ML-r2SCAN with HSE06's shift gives a-Si$_{29.7}$Al$_{10.4}$O$_{29.3}$N$_{30.5}$ (remark: a learned potential made the glass; this method failed a lab check) an estimated Tauc gap of 5.17 eV. ML-r²SCAN gives AlSiCN in R3m a formation energy per atom of -0.86 eV atom⁻¹. ML-r²SCAN gives Mg$_{3}$Ca$_{3}$O$_{8}$ in Immm, #71 a formation energy per atom of -2.49 eV atom⁻¹. ML-HSE06 gives HgPd$_{5}$Se in P4/mmm, #123 an estimated E$_{gap}$ of 0.00 eV. ML-r2SCANh gives VTaRbO$_{5}$F in Cc, #9 a high-frequency dielectric constant of 3.63. ML-HSE06 predicts that Ca$_{2}$Y$_{2}$O$_{5}$(010) surface in Pbam, #55 (from the bulk band edges) has a valence band maximum below the vacuum level of 5.19 eV. ML-r2SCAN+rVV10 with HSE06 band edges gives C on Te's site in Nb2SiTe4 in P21/c (remark: further charges may be stable) an acceptor ionization energy (0/-1) of 0.17 eV. ML-r2SCAN+rVV10 with HSE06 band edges gives TiN(001) on GaPO4(01−12) (berlinite structure) an electron barrier height of 1.82 eV.